Estimates, from a fitted model

compound | ML-estimated lattice constant a [Å]
Be₂Br₇K₂Li [P-42₁m, #113] is 8.93
Ni2SnO4 [Fd-3m] is 8.37
CdRh₂S₄ [Fd-3m, #227] is 10.28
CaNi₂Sb₁.₈P₀.₂ [I4/mmm, #139] is 4.407
CsSn₀.₂Sb₁.₈Fe₂ [I4/mmm, #139] is 4.404
Ca₂Co₃F₁₂Rb₂ [P2₁3, #198] is 7.04
Nd3FeGaTe7 [P63] is 11.03
B0.9Ag0.1FeO3 [R-3c] is 6.81
Tm₀.₉₆Tc₁.₀₄S₃ [P6₃cm, #185] is 8.78
NbYO0.01Co1.99 [Fm-3m] is 6.002
CaCuO₈Sm₄ [P-31m, #162] is 6.72
TbAlRh [P-62m] is 7.15
Tb3Mn3SiPd2 [P-62m] is 7.22
Cd₀.₅₈₅Zn₀.₀₆₅Ge₁.₀₇Ga₁.₉₉Te₅ [P-3m1, #164] is 7.61
PbS₀.₁₉O₀.₈₁ [Fm-3m, #225] is 7.62
LaFe4Si12 [Im-3] is 7.34
BaTi₀.₅₄Mn₀.₄₆O₃ [R-3m, #166] is 5.655
Hg₂PdS₄ [I-42d, #122] is 8.62
Cs4CdZn3F12 [R-3m] is 5.367
(CH₃NH₃)₃As₂I₉ [P6₃/mmc, #194] is 7.66
Ce4Al7Si5 [I4/mmm] is 4.546
B₂BaNi₂ [I4/mmm, #139] is 4.003
Ba₅Ta₀.₀₈Nb₃.₉₂O₁₅ [P-3m1, #164] is 5.811
Ag15As4S16Cl3 [I-43d] is 9.58